{"formula": "YEr3S6", "sg": "P2_1/m", "case": "(001) surface, from the bulk band edges", "xc": "ML-HSE06", "remark": "4f levels left out", "valence band maximum below the vacuum level [eV]": 5.56}
{"formula": "Cu2Mg3S4", "sg": "P4_2/nmc", "case": "(110) surface, from the bulk band edges", "xc": "ML-HSE06", "valence band maximum below the vacuum level [eV]": 5.48}
{"formula": "SnNbO3Cl", "sg": "Pnma", "case": "(101) surface, from the bulk band edges", "xc": "ML-HSE06", "valence band maximum below the vacuum level [eV]": 7.30}
{"formula": "Li11AgF12", "sg": "Pmmm", "case": "(101) surface, from the bulk band edges", "xc": "ML-HSE06", "valence band maximum below the vacuum level [eV]": 6.08}